Rough figures, taken from calculations and perturbed at random

bixbyite yttrium oxide, migration of the Fe interstitial, charge state 0, unpaired electrons: 2 / approximate DFT-r2SCAN / migration barrier (in all three dimensions): 0.98 eV